Throughout this document, values are a machine-learned model's estimates of what the named functional would produce, not calculations or measurements. Some random noise has been added.

The surrogate HSE06 value of the pair binding energy (energy of the isolated neutral defects minus that of the neutral pair) for the Au interstitial in the first coordination shell of substitutional As on the O site in ZnO (P63mc) is about 1.4 eV.
Next is Sb on a host lattice site at the interface of Si(001) with an overlayer of amorphous Al2Ti2O7 (remark: an idealized interface; a learned potential made the glass), where surrogate r2SCAN puts the segregation energy (dopant energy at the best interface site minus that inside the semiconductor) at -0.1 eV.
We report the surrogate HSE06 binding energy (neutral pair relative to its separate neutral parts, positive if bound) for S occupying one O site immediately neighbouring the Ru_i defect in La2O3 (P-3m1) as about -0.07 eV.
In the surrogate HSE06 description of the Na interstitial directly beside Y at a site normally held by Si in silicon, the neutral binding energy (referenced to the two isolated neutral defects, positive if pairing is favoured) is 2.1 eV.
Entry for a layer of W(110) on a substrate of δ-MoN-type MoN(10-11) with Ti impurities at 3.5e14 cm⁻² sandwiched between them (remark: this method has passed no lab check, and failed one on pairs that react): surrogate r2SCAN+rVV10 work of adhesion (energy per area to part the interface into relaxed surfaces, leaving the impurity where the energy is lower) = 4.91 J/m².
At the surrogate HSE06 level, the pair binding strength (energy by which the neutral pair lies below its separate neutral constituents) for interstitial Cr as a nearest neighbour of one Fe atom in an interstitial position in Ge (Fd-3m) is 1.7 eV.
For the work of separation of the Rh(111)-on-LaPO4(010) (monazite structure) interface carrying 5.8 atoms of B per square nanometre (remark: this method failed a lab check: a work of adhesion's change between two substrates), surrogate r2SCAN+rVV10 yields 1.0 J/m2.
The surrogate HSE06 result for the neutral binding energy (referenced to the two isolated neutral defects, positive if pairing is favoured) of one F atom adsorbed on the sheet and an extra Pd atom on the monolayer on neighbouring sites in monolayer MoSe2 is 2.2 eV.
The surrogate HSE06 value of the binding energy (neutral pair relative to its separate neutral parts, positive if bound) for the 1NN complex of the Li_Si substitutional defect with Pd on a host lattice site in Si is 1.7 eV.
Going by surrogate HSE06, the defect-defect binding energy for the nearest-neighbour pair of a single O atom replacing Si and one Fe atom in an interstitial position in SiGe (F-43m) (remark: all defects neutral) should be 1.4 eV.
The surrogate HSE06 result for the pairing energy (isolated neutral defects minus neutral pair, positive if bound) of a pair of adjacent defects in zinc-blende ZnSe comprising Br substituting for Se and the Cu-on-Zn substitution is 2.4 eV.
The impurity-modified work of separation that surrogate r2SCAN assigns to the Au(111)/O-ended delafossite-type PtCoO2(0001) junction incorporating S at a coverage of 0.57 ML (remark: not checked against measurements) is about 0.7 J/m2.
The surrogate HSE06 binding energy (neutral pair relative to its separate neutral parts, positive if bound) for a single Nb interstitial and a single Y atom replacing Ge on neighbouring sites in SiGe, ordered as zinc blende (the real alloy is random) is 1.9 eV.
Surrogate HSE06 capture energy (drop in energy on adding one neutral interstitial to the neutral cluster) for Pt at an interstitial site added to a cluster of four Be substituted next to a vacancy in germanium: 3.5 eV.
For C at an interstitial site at the buried interface of amorphous Al0.8Y0.2O1.5-covered Ge(001) (remark: an idealized interface; a learned potential made the glass), we find the surrogate r2SCAN interface segregation energy to be -1.0 eV.
Result for one Pd atom in an interstitial position with La occupying one Y site as its nearest neighbour in bixbyite Y2O3 (remark: all defects neutral), surrogate HSE06 level, defect-defect binding energy: 1.0 eV.
For a single H interstitial and C on the O sublattice side by side in bixbyite Y2O3 (remark: all defects neutral), the binding energy at the surrogate HSE06 level of theory is 4.66 eV.
Surrogate HSE06 | the first-neighbour pair formed by the Hf interstitial and Ag at an interstitial site in crystalline InGaZnO4, with Ga and Zn ordered in rows | neutral-pair binding energy (positive when the pair is more stable than its separate neutral parts) | about -0.3 eV
